This document contains no calculations or measurements, only machine-learned estimates of what each named method would give. Some random noise has been added.

What does ML-estimated r²SCAN+rVV10 give for the relaxed film-substrate work of separation of the Cr(110)/fluorite-type CaF2(111) stack with a sheet density of 9.8e14 hydrogen atoms per cm² between the layers (remark: this method failed a lab check: a work of adhesion's change between two substrates)? 0.4 J m⁻².
Modelling a film of Cu(001) on V-terminated 211 MAX-type V2AlC(0001) with 6.0e14 atoms/cm² of sulfur at the interface (remark: this method has passed no lab check, and failed one on pairs that react) with ML-estimated r²SCAN+rVV10, one finds that the relaxed work of adhesion is about 1.1 J m⁻².
With exchange and correlation described by ML-estimated r²SCAN+rVV10, the work of separation (relaxed separated slabs minus the joined interface, per unit area, with the impurity on its preferred side) for Sc(0001) in contact with B-terminated aluminium diboride-type HfB2(0001) across an interface containing 8.4e14 atoms/cm² of carbon (remark: this method has passed no lab check, and failed one on pairs that react) is 4.09 J m⁻².
The entry for CuAu(101) deposited over nitrogen at a coverage of 2/3 ML on SiC(11-20) (4H type) (remark: this method failed its lab check) records the ML-estimated r²SCAN+rVV10 work of separation (relaxed, with the impurity staying on whichever surface gives the lower energy) as 1.61 J m⁻².
Q: What is the ML-estimated DFT (r2SCAN) work of adhesion (energy per area to part the interface into relaxed surfaces, leaving the impurity where the energy is lower) for the CuPd(110)/rutile-type IrO2(100) interface with zirconium at 7.1 atoms per nm² (remark: not checked against measurements)? A: 1.29 J m⁻².
The ML-estimated DFT (r2SCAN) work of separation (relaxed, with the impurity staying on whichever surface gives the lower energy) for Al3Sc(111) in contact with rock salt-type HfC(001) across an interface containing an amount of hydrogen equivalent to 3/4 ML (remark: not checked against measurements) is about 0.9 J m⁻².
Entry for an interface holding 7.5e14 nitrogen atoms per square centimetre between In(101) and rock salt-type LiF(110) (remark: not checked against measurements): ML-estimated DFT (r2SCAN) work of separation (relaxed separated slabs minus the joined interface, per unit area, with the impurity on its preferred side) = 0.63 J m⁻².
For the relaxed separation work (lower of the values for leaving the impurity on the film or on the substrate) of FeSi-type CoSi(001) coated with Rh(111), with phosphorus at an areal density of 6.3 nm^-2 at the boundary (remark: this method has passed no lab check, and failed one on pairs that react), ML-estimated r²SCAN+rVV10 yields 2.3 J m⁻².
Evaluating the interfacial work of separation (both surfaces relaxed, impurity retained by the one that binds it more strongly) for Ga2O3(11-20) (corundum type) coated with Au(111), with 3.9e14 atoms/cm² of titanium at the boundary (remark: this method failed a lab check: a work of adhesion's change between two substrates) with ML-estimated r²SCAN+rVV10 gives 1.9 J m⁻².
At the ML-estimated DFT (r2SCAN) level, the separation energy per unit area (after relaxation, impurity kept on the side that minimizes the energy) for the Ag(111)/W5Si3-type Mo5Si3(101) boundary decorated with 1.1e15 hydrogen atoms per square centimetre (remark: not checked against measurements) is about 1.2 J m⁻².
With exchange and correlation described by ML-estimated r²SCAN+rVV10, the relaxed work of adhesion for CuAu(101) on anti-CdI2-type Nb2C(01-11) with sulfur at a coverage of 1/2 ML where the two meet (remark: this method has passed no lab check, and failed one on pairs that react) is 1.17 J m⁻².
Estimated work of separation for the interface between Sn(100) and ZrO2(001) (tetragonal zirconia type) containing 4.2 atoms of boron per square nanometre (remark: not checked against measurements) (ML-estimated DFT (r2SCAN)): about 0.3 J m⁻².
Method: ML-estimated r²SCAN+rVV10; property: work of separation after relaxation; structure: Ni(111) deposited over zirconium at 11.0 atoms per nm² on Hf-terminated orthorhombic perovskite-type SrHfO3(010) (remark: this method failed a lab check: a work of adhesion's change between two substrates); value: 2.1 J m⁻².
Our ML-estimated r²SCAN+rVV10 estimate of the impurity-modified work of separation for the AgMg(110)/aluminium diboride-type ScB2(10-11) interface after the addition of 2.4 atoms of oxygen per square nanometre (remark: this method has passed no lab check, and failed one on pairs that react) is about 1.64 J m⁻².
Evaluating the relaxed adhesion energy (work per area to split the interface, minimized over which surface keeps the impurity) for the Co(0001)/TaN-terminated ε-Fe2N-type Ta2N(-12-11) boundary decorated with 11.8 atoms of hydrogen per square nanometre (remark: not checked against measurements) with ML-estimated DFT (r2SCAN) gives 3.23 J m⁻².
This section concerns a layer of RuAl(110) on a substrate of orthorhombic perovskite-type LaScO3(001) with a sheet density of 1.4e15 carbon atoms per cm² sandwiched between them (remark: not checked against measurements), whose relaxed interfacial work of separation in ML-estimated DFT (r2SCAN) is 0.60 J m⁻².
